crystal  space group  case  method  result
Ba12LaSc7Sb16  C2/m  at 300 K  ML-r2SCAN+rVV10  isotopically pure lattice thermal conductivity 1.34 W/(m K)
BiS₂SeY  P2₁/m  for T = 300 K  ML-r2SCAN+rVV10  isotopically pure lattice thermal conductivity 2.32 W/(m K)
Ca4As2Te  Fd-3m  at 300 K  ML-r2SCAN+rVV10  isotopically pure lattice thermal conductivity 3.14 W/(m K)
LaCr3(GaO3)4  R32  at 300 K  ML-r2SCAN+U  isotopically pure lattice thermal conductivity 7.8 W/(m K)
strontium tetrafluoroborate (Sr(BF₄)₂)  C2/c  for T = 300 K  ML-r2SCAN+U  isotopically pure lattice thermal conductivity 1.02 W/(m K)
AlBe₃N₃  P3̄1m  -  ML-r2SCAN meta-GGA  mean lattice thermal conductivity with one isotope of each element at 300 K by the Boltzmann equation in r2SCAN 30.1 W/(m K)
CaLiSb  Pnma  -  ML-r2SCAN meta-GGA  mean lattice thermal conductivity with one isotope of each element at 300 K by the Boltzmann equation in r2SCAN 4.1 W/(m K)
MgO₆TeTi  P312  for T = 300 K  ML-r2SCAN meta-GGA  isotopically pure lattice thermal conductivity 6.8 W/(m K)
K4Au6S5  P-62c  at 300 K  ML-r2SCAN meta-GGA  isotopically pure lattice thermal conductivity 0.51 W/(m K)
BeMg₂S₃  Pnma  -  ML-r2SCAN meta-GGA  mean lattice thermal conductivity with one isotope of each element at 300 K by the Boltzmann equation in r2SCAN 8.2 W/(m K)
O₆SnV₂  Pmm2  temperature: 300  ML-r2SCAN meta-GGA  mean lattice thermal conductivity with one isotope of each element at 300 K by the Boltzmann equation in r2SCAN 8.9 W/(m K)
O₃SeW₂  P6̄m2  -  ML-r2SCAN+D4  mean lattice thermal conductivity with one isotope of each element at 300 K by the Boltzmann equation in r2SCAN 98 W/(m K)
La₂MgRaTe₇Zn₂  P2₁/c  -  ML-r2SCAN+rVV10  mean lattice thermal conductivity with one isotope of each element at 300 K by the Boltzmann equation in r2SCAN 0.54 W/(m K)
Sr3Ga3N5  P-1  at 300 K  ML-r2SCAN meta-GGA  isotopically pure lattice thermal conductivity 3.6 W/(m K)
Ba2LaAuO6  I4/mmm  -  ML-r2SCAN meta-GGA  mean lattice thermal conductivity with one isotope of each element at 300 K by the Boltzmann equation in r2SCAN 2.06 W/(m K)
In₂O₉Y₄  C2/m  temperature: 300  ML-r2SCAN meta-GGA  mean lattice thermal conductivity with one isotope of each element at 300 K by the Boltzmann equation in r2SCAN 4.5 W/(m K)